crystal	symmetry	system	functional	result
Co7Cu13Ge7As4S37	Imma	temp. 300 K	ML-r²SCAN+rVV10	isotopically pure lattice thermal conductivity 4.5 W/(m·K)
CsS6As5	C2/m	temperature: 300	ML-r2SCAN	directionally averaged lattice thermal conductivity κ_l at 300 K for a monoisotopic composition (Peierls–Boltzmann equation, r2SCAN) 0.50 W/(m·K)